Learned estimates of DFT results for materials that may not exist (not simulated directly)

We ran an ML model of the study of adsorption in HSE06+D4 (starting from r²SCAN's structures) on the (10$\bar{1}$0) surface plane of Ir$_{3}$Sr$_{4}$N$_{9}$ (P321) and found that its adsorption energy of CO by HSE06+D4 is -1.4 eV.
We ran ML-r²SCAN on Co$_{3}$NbB (Pm$\bar{3}$m) and found that its plasma frequency is 2.8 eV.
We ran ML-r²SCAN+rVV10 on NdHg(110) [Pm$\bar{3}$m] on Ca$_{3}$SnO(100) [Pm$\bar{3}$m] (remark: this method failed a lab check) and found that its work of separation is 1.2 J/m².
We ran ML-r²SCAN+rVV10 with HSE06 band edges on the CaMoO$_{4}$(112) (scheelite structure)–Fe(110) interface and found that its electron barrier is 0.6 eV.
We ran ML-r²SCAN on a-W$_{0.49}$Ni$_{0.41}$B$_{0.1}$ (remark: a learned potential made the glass; the modulus is about 15% above a fully relaxed glass's) and found that its Young's modulus is 200 GPa.
We ran ML-PBEsol on In$_{2}$ZrSc (P4/mmm) and found that its phonon-limited resistivity at 300 K is 18 μΩ cm.
When non-crystalline In$_{0.65}$Ge$_{0.18}$Te$_{0.17}$ is calculated with ML-r²SCAN+rVV10 (remark: a learned potential made the glass), the density is 6.3 g/cm³.
We ran ML-r²SCAN on the (10-10) surface of Ta7Fe6B8 (P6/m) and found that its surface energy is 3.3 J/m².
When ZrSc$_{2}$O$_{5}$ (Cmc2$_{1}$) is calculated with ML-r²SCAN, the hole mass is 2.5 m_e.
When Sc3TiN4 (Cmmm) is calculated with ML-r²SCAN+rVV10, the formation energy is -2.2 eV per atom.
When the (01$\bar{1}$2) surface plane of Al$_{3}$TiY$_{2}$ (R$\bar{3}$m) is calculated with ML-r²SCAN, the surface energy is 1.5 J/m².
When Ni2SbP (Pmmn) is calculated with ML-r²SCAN, the shear modulus is 55 GPa.
When ScBiO$_{4}$ (P2/c) (at a temperature of 300 K) is calculated with ML-r²SCAN, the isotopically pure lattice thermal conductivity is 11 W/(m K).
We ran ML-r²SCAN on the (100) surface of YFeO3 (Pnma) and found that its adsorption energy of O by r2SCAN is 2.0 eV.
When Mg$_{2}$Ga$_{2}$S$_{5}$ (Pna2$_{1}$) is calculated with ML-r²SCAN, the electronic permittivity by r2SCAN is 4.7.
When antisite arsenic on the rubidium sublattice in Cs$_{4}$RbSiBiAs$_{2}$ (P2$_{1}$/m) is calculated with ML-DD-RSH-CAM (remark: further charges may be stable), the transition level above valence band (+1/0) is 0.5 eV.